These notes report only estimates from a machine-learned model of what the named methods would give, not calculations or measurements. Some random noise has been added.

Within ML-predicted HSE06, the binding energy (positive if they attract) (between neutral defects) for Ag on Ge's site next to Mn on Si's site in zinc-blende SiGe (F-43m, an ordered alloy) comes to 0.5 eV.
Entry for $\mathrm{Ta_{i}}$-$\mathrm{S_{i}}$ in α-germanium: ML-predicted HSE06 E$_{b}$ for neutral defects (positive = bound) = 0.6 eV.
The binding energy E<sub>b</sub> (> 0 is attractive) for neutral defects that ML-predicted HSE06 assigns to a Mn<sub>Si</sub>-F<sub>Ge</sub> pair in zinc-blende SiGe (F-43m, ordered arrangement of the alloy atoms) is about 2.3 eV.
The complex binding energy for neutral pair from neutral constituents (positive = bound) obtained with ML-predicted HSE06 for Se on Ge's site next to Te on Ge's site in diamond-cubic Ge (Fd-3m) is 1.7 eV.
In the ML-predicted HSE06 description of a lanthanum–gold defect pair (La_Si–Au_Si) in Si, the pairing energy (neutral defects, isolated defects minus complex) is 1.3 eV.
The value we adopt for the ML-predicted HSE06 sequential binding energy (energy with which the preformed neutral cluster holds one further neutral interstitial) of the complex formed when interstitial cobalt joins the Al2V complex in diamond cubic Si (Fd-3m) is 2.4 eV.
At the ML-predicted HSE06 level, the binding energy (positive if they attract) (between neutral defects) for Be on Ge's site next to Hf on Ge's site in zinc-blende SiGe (F-43m, an ordered alloy) is about 0.2 eV.
ML-predicted HSE06 predicts the attachment energy (one extra neutral interstitial joining a neutral cluster, positive if bound) for the Zn_i defect added to a cluster of four Ga substituted next to a vacancy in silicon to be 2.4 eV.
The ML-predicted HSE06 prediction for the binding energy (positive if they attract) (between neutral defects) of Ca on Ge's site next to Cu on Ge's site in diamond-cubic Ge (Fd-3m) is 2.0 eV.
If you need the binding energy (positive if they attract) (between neutral defects) for Sn on Ge's site next to interstitial vanadium in zinc-blende SiGe (F-43m, an ordered alloy), ML-predicted HSE06 gives 0.5 eV.
We consider a pair made of O at an interstitial site and a substitutional Si dopant in diamond-cubic germanium, for which the ML-predicted HSE06 binding energy (isolated defects minus complex) for neutral pair from neutral constituents is 0.89 eV.
Property: interstitial detachment energy (cost of moving the added interstitial far from the cluster, all species neutral); system: the defect in diamond-cubic Ge (Fd-3m, No. 227) made by adding the Cr_i defect to the S2V complex; ML-predicted HSE06 value: about 2.7 eV.
Density functional theory with ML-predicted HSE06 puts the trapping energy (energy released when the neutral cluster binds one more neutral interstitial) for nickel at an interstitial site bound to the vacancy-dopant cluster AsV in diamond cubic Si (Fd-3m) at 3.5 eV.
The binding energy E_b (energy released on pairing) for neutral pair from neutral constituents for interstitial Pd neighboring substitutional Bi in germanium, according to ML-predicted HSE06, is 0.56 eV.
Note that the ML-predicted HSE06 total association energy (energy released when the vacancy and all dopants come together, all species neutral) for the Sn3V cluster in germanium is about 2.0 eV.
What does ML-predicted HSE06 give for the E_b (positive if bound) for neutral defects of Li on Ge's site next to interstitial Na in zinc-blende SiGe (F-43m, an ordered alloy)? 2.2 eV.
With ML-predicted HSE06, the binding energy (positive if they attract) (between neutral defects) for a H-for-Si substitution neighboring Hf at an interstitial site in zincblende Si0.5Ge0.5 (an ordered alloy) is 2.9 eV.
